Neural-network predictions for possibly hypothetical materials (not simulated directly)

CaCO3(10-11) covered by δ-NbN(100) | ML-r2SCAN+rVV10 with HSE06 band edges (remark: this method failed a lab check) | n-type barrier height: 2.3 eV
triclinic MnRhVSe4 [P1] | ML-r2SCAN+rVV10 (remark: without LO-TO splitting) | top zone-centre optical mode: 288 cm^-1
orthorhombic WO(NiO3) [P2_12_12_1] | ML-r2SCAN+D4 (remark: without LO-TO splitting) | top zone-centre optical mode: 954 cm^-1
orthorhombic Ti6Co5Ni [Cmmm] | ML-DFT (r2SCAN) | plasma frequency: 3.8 eV
PdGe/diamond(100) interface | ML-DFT (r2SCAN) | interface energy: 4.4 J m-2
trigonal Y9Nb6Sb2AuC4 [P-3m1] | ML-DFT (r2SCAN) | predicted electronic band gap: 0.0 eV
orthorhombic Sr2ScSnF9 [Immm], fluorine self-interstitial (F_i) | ML-r2SCAN with HSE06 band edges (remark: further charges may be stable) | (0/+) donor level above the valence band: 1.0 eV
amorphous Nd0.6Sc0.4O1.29N0.14 on a GaN substrate | ML-r2SCAN with hybrid band edges (remark: a learned potential made the glass; this method failed a lab check; 4f levels left out) | conduction band offset (CBO, Nd0.6Sc0.4O1.29N0.14 minus GaN): 1.4 eV